Estimates, from a fitted model

# ML-estimated volume per atom [Å^3]; ML-estimated heat of formation [eV/at.]; ML-estimated Debye temperature θ_D [K]; ML-estimated coefficient of thermal conductivity [W/(cm K)]; ML-estimated bulk modulus [gigapascals]
CdH7C6Br2NF: 13.46, -0.30, 190, 0.0141, 11.2
Br2C2H2HgN (P-1): 18.56, -0.09, 140, 0.0099, 10.7
Ca3Na2Cr4F20: 13.21, -3.39, 420, 0.0168, 57
Nd3AlTiS7: 21.8, -2.02, 300, 0.0088, 64
O4PdZn2: 11.04, -1.25, 420, 0.059, 172
Tb3NbBi5: 27.1, -0.74, 160, 0.075, 69
ordered Na0.5Cs0.5Cl (Cmcm, no. 63): 30.8, -2.20, 190, 0.0090, 18.5
Ag4Al3GdSeS7: 21.5, -1.03, 240, 0.00384, 62
Hg4O: 22.1, -0.10, 89, 0.0261, 32.6
AgH2Pb2I3O2: 23.4, -0.80, 130, 0.00452, 22.9
LaSbPd (F-43m, no. 216): 25.1, -1.21, 230, 0.0170, 78
CsP3PbS9: 25.5, -0.56, 180, 0.0075, 18.0
SnAgNd3Se7: 25.4, -1.50, 220, 0.0070, 55
TaAsRu3: 14.56, -0.31, 330, 0.0470, 240
Ru15H16Cl2N4OZn: 9.56, -0.13, 380, 0.114, 128
AlNiO4: 9.50, -1.82, 680, 0.165, 142
NdSr2BSe5: 26.0, -1.68, 220, 0.0075, 42.5
MoTbB4: 10.63, -0.68, 740, 0.145, 219
Zn2TiH2O5 (Imm2): 11.25, -1.99, 380, 0.0243, 76
C9Cl11IO3: 21.4, -0.27, 160, 0.0116, 7.8
PRh: 13.83, -0.71, 410, 0.154, 192
ScCuNi: 14.57, -0.36, 350, 0.363, 116
ZnB2RhO6: 9.11, -1.96, 540, 0.075, 173
B2O12Pb6Se (Pnma): 15.94, -1.51, 210, 0.0092, 43.4